Estimates for ideal, clean interfaces

compound, method, work of separation [J/m^2]
P-6m2 ZrTe(10-11) on Fm-3m Co(111), estimated r²SCAN+rVV10, 3.07
tetragonal MgAs4(101)/cubic Rb2Se(110) interface, estimated r²SCAN+rVV10, 0.81